Estimated by a model fitted to DFT

Calculations on tellurium incorporated on the oxygen sublattice adjacent to germanium incorporated on the tin sublattice in alpha-tin monoxide with estimated HSE yield a pairing energy (> 0 is attractive) for E_F = E_v + E_g/2 of 0.2 eV.
Calculations on iron incorporated on the gallium sublattice adjacent to boron incorporated on the gallium sublattice in monoclinic gallium oxide with ML-HSE yield a pairing energy (> 0 is attractive) for (B_Ga-Fe_Ga)^• formed from B_Ga^× + Fe_Ga^• of 0.24 eV.
With ML-estimated HSE, we obtain for As on In's site next to Sn on Ga's site in InGaZnO4 [P2/m] (an ordered alloy) a pairing energy (> 0 is attractive) for (As_In-Sn_Ga)^••• formed from As_In^•• + Sn_Ga^• of -0.53 eV.
With surrogate HSE, we obtain for hydrogen at an interstitial site adjacent to antimony incorporated on the aluminum sublattice in rhombohedral lanthanum aluminate a pairing energy (> 0 is attractive) for neutral defects of 1.23 eV.